# Approximate values from a learned model for possibly hypothetical materials (not calculations)

Br₈H₂PuRb (P1̄, #2) / ML-DFT-HSE06 / predicted least direct gap with spin-orbit coupling 1.56 eV
Bi₂InIrO₈ (Cmmm, #65) / ML-r²SCAN+U / transverse sound speed 2.67 km/s